{"formula": "LiTaO3 (10−10) with a Ni (111) overlayer", "xc": "ML-r²SCAN+rVV10 with HSE06 band edges", "E_c − E_F at the interface [eV]": 1.57}
{"formula": "1L ZrNCl in contact with ZrSiSe", "xc": "ML-r²SCAN+rVV10 with HSE06 band edges", "remark": "this method failed a lab check", "E_c − E_F at the interface [eV]": 0.37}
{"formula": "VIn2SnSe5", "sg": "C2/m", "case": "(201) facet", "xc": "ML-r²SCAN+rVV10", "E_surf [J m⁻²]": 0.37}
{"formula": "Er0.6Al0.4O1.5–GaN interface", "xc": "ML-r²SCAN with hybrid band edges", "remark": "a learned potential made the glass; this method failed a lab check; 4f levels left out", "conduction band offset (Er0.6Al0.4O1.5 relative to GaN) [eV]": 1.80}
{"formula": "polar orthorhombic hafnia-structured HfO2 (210) with a Pd (001) overlayer", "xc": "ML-r²SCAN+rVV10 with HSE06 band edges", "E_c − E_F at the interface [eV]": 3.30}
{"formula": "Ba3Zn3Ga", "sg": "C2/m", "xc": "ML-r²SCAN", "shear modulus G [GPa]": 9.5}
{"formula": "bilayer TaMn2Te2", "xc": "ML-r²SCAN+rVV10", "remark": "this method failed a lab check", "work of separation [J m⁻²]": 0.354}
{"formula": "RaY5Ag9Se13", "sg": "P-1", "xc": "ML-r²SCAN", "static dielectric constant": 17.6}
{"formula": "TlLaSe2", "sg": "Fd-3m", "case": "temperature: 300", "xc": "ML-r²SCAN+rVV10", "average LTC at 300 K excluding isotope scattering, from r2SCAN Boltzmann transport calculations [W m⁻¹ K⁻¹]": 1.20}
{"formula": "MgCu2Ag2Te3", "sg": "R-3", "case": "(10-10) facet", "xc": "ML-r²SCAN", "valence band maximum below the vacuum level [eV]": 4.79}
{"formula": "MgS/In0.5625Al0.4375P on InAs(110)", "xc": "ML-HSE06 + SOC", "remark": "this method failed a lab check", "conduction band offset (In0.5625Al0.4375P relative to MgS) [eV]": -0.47}
{"formula": "CaYBiSe4", "sg": "Pnma", "case": "neutral Se vacancy, Se-rich growth conditions", "xc": "ML-r²SCAN+rVV10", "defect formation enthalpy ΔH_f [eV]": 2.56}
{"formula": "BaLaAgRuO6", "sg": "P1", "xc": "ML-r²SCAN", "m_e* [m₀]": 5.1}
{"formula": "CsBrCl6", "sg": "R-3", "xc": "ML-HSE", "ion-clamped dielectric constant": 3.83}
{"formula": "Ba2LiCa3Hf11Si28", "sg": "C2/m", "xc": "ML-GGA-PBEsol", "bulk modulus K [GPa]": 99}
{"formula": "silicon (Si)", "sg": "Fm-3m", "case": "(110) facet", "xc": "an ML model of the study of adsorption in HSE06 (starting from r²SCAN's structures)", "E_ads of NH3 (HSE06) [eV]": -1.04}
{"formula": "Ca3CrS6", "sg": "I4/mmm", "xc": "ML-r²SCAN", "ΔH_f [eV atom⁻¹]": -1.53}
{"formula": "interface of Si0.5Ge0.40625Sn0.09375 with Si on a (001) Ge substrate", "xc": "ML-HSE06 + SOC", "remark": "this method failed a lab check", "valence band offset (Si0.5Ge0.40625Sn0.09375 relative to Si) [eV]": 0.26}
{"formula": "RhSn2/Ga2AsSb (001) interface", "xc": "ML-r²SCAN with HSE06 band edges", "remark": "this method failed a lab check", "E_c − E_F at the interface [eV]": 0.18}
{"formula": "Hf2Ga/Cd2SeTe (110) interface", "xc": "ML-r²SCAN", "interface energy E_int [J m⁻²]": 0.26}
{"formula": "Ge8Te7S", "sg": "R3m", "case": "neutral S vacancy, S-rich growth conditions", "xc": "ML-r²SCAN+rVV10", "defect formation enthalpy ΔH_f [eV]": 2.13}
{"formula": "Ti4ZnGa3", "sg": "P4/mmm", "xc": "ML-r²SCAN", "plasma frequency [eV]": 4.13}
{"formula": "Bi3MoTe6S2", "sg": "P3m1", "xc": "ML-r²SCAN+rVV10", "predicted VBM–CBM gap [eV]": 0.00}
{"formula": "NiAl (110) [Pm-3m]/CdCl2 (0001) [R-3m] stack", "xc": "ML-r²SCAN+rVV10 with HSE06 band edges", "remark": "this method failed a lab check", "E_c − E_F at the interface [eV]": 0.82}